Surrogate-model predictions

Task: estimate the estimated hybrid DFT (HSE06) result for V$_{\mathrm{Si}}$-mediated Ta$_{\mathrm{Si}}$ diffusion in 3C-silicon carbide (charge state +1).
Answer: migration barrier 6.26 eV

Q: What does ML-hybrid DFT (HSE06) give for the complex formed by a hafnium-on-gallium substitution and a calcium-on-gallium substitution in GaN (gallium nitride)?
A: The binding energy (positive if they attract) (between neutral defects) is 3.28 eV.

Task: estimate the ML-predicted hybrid DFT (HSE06) result for Ag on Al's site next to interstitial H in θ-Al2O3 in C2/m (remark: shallow levels aren't counted).
Answer: transition level above valence band (0/-1) 1.68 eV

Q: What does surrogate hybrid DFT (HSE06) give for the complex formed by nitrogen at an interstitial site and manganese at an interstitial site in Si (silicon)?
A: The binding energy (positive if they attract) (Mn_i(+1) + N_i(-1) → Mn_i–N_i(0)) is 2.37 eV.

Task: estimate the ML-hybrid DFT (HSE06) result for the complex formed by a vacancy on the hafnium sublattice and a sodium-on-hafnium substitution in ferroelectric orthorhombic hafnium oxide.
Answer: binding energy (positive if they attract) (Na_Hf(-3) + v_Hf(-4) → Na_Hf–v_Hf(-7)) -1.31 eV

Q: What does surrogate hybrid DFT (HSE06) give for the complex formed by iron at an interstitial site and a carbon-on-oxygen substitution in α-quartz silica (remark: shallow levels aren't counted)?
A: The transition level above valence band (+1/0) is 3.69 eV.

Task: estimate the estimated DFT (r2SCAN) result for migration of the manganese interstitial in monoclinic zirconia (charge state 0).
Answer: migration barrier 2.5 eV

Q: What does surrogate hybrid DFT (HSE06) give for a vacancy of Mo next to interstitial O in 2H-MoS2 in P63/mmc?
A: The binding energy (positive if they attract) (between neutral defects) is 1.03 eV.

Task: estimate the ML-estimated hybrid DFT (HSE06) result for the complex formed by iron at an interstitial site and a substitutional phosphorus impurity in C (carbon) in Fd$\bar{3}$m (remark: shallow levels aren't counted).
Answer: transition level above valence band (+2/+1) 2.24 eV

Task: estimate the surrogate hybrid DFT (HSE06) result for the complex formed by a tellurium-on-oxygen substitution and a chlorine-on-oxygen substitution in alpha-beryllium oxide.
Answer: binding energy (positive if they attract) (between neutral defects) 1.13 eV

Task: estimate the estimated hybrid DFT (HSE06) result for the complex formed by potassium at an interstitial site and a manganese-on-aluminum substitution in AlN (aluminum nitride).
Answer: binding energy (positive if they attract) (Mn_Al(-1) + K_i(+1) → Mn_Al–K_i(0)) 0.9 eV

Q: What does surrogate hybrid DFT (HSE06) give for migration of the argon interstitial in bixbyite yttrium oxide (charge state -2)?
A: The migration barrier is 1.6 eV.

Q: What does ML-predicted DFT (r2SCAN) give for Ge migration by the vacancy mechanism in CdTe in F-43m (zinc-blende, on Cd's site, paired with a vacancy of Cd, charge -2)?
A: The migration barrier is 1.63 eV.

Q: What does ML-hybrid DFT (HSE06) give for the complex formed by an iodine-on-phosphorus substitution and an iron-on-indium substitution in InP (indium phosphide)?
A: The binding energy (positive if they attract) (Fe_In(-1) + I_P(+2) → Fe_In–I_P(+1)) is 1.07 eV.

Q: What does surrogate hybrid DFT (HSE06) give for the complex formed by beryllium at an interstitial site and a silicon-on-zinc substitution in ZnTe (zinc telluride) (remark: shallow levels aren't counted)?
A: The transition level above valence band (0/-2) is 2.18 eV.

Q: What does estimated hybrid DFT (HSE06) give for the complex formed by nickel at an interstitial site and a molybdenum-on-tungsten substitution in tungstenite (tungsten disulfide) in P6$_{3}$/mmc?
A: The binding energy (positive if they attract) (Fermi level at mid-gap) is -0.06 eV.